Surrogate-model predictions

With ML-predicted r2SCAN+rVV10, we obtain for P63/mmc ZrNi3(0001) on Fd-3m LaNi2(111) an interface separation energy of 3.43 J m⁻².